Approximate values from a learned model for possibly hypothetical materials (not first-principles results):

A neutral vacancy on the silicon sublattice (VSi) in ThRb2Si3O9 in P63/m (Si-rich conditions) was studied in ML-r²SCAN, where its defect formation energy equals 13.12 eV.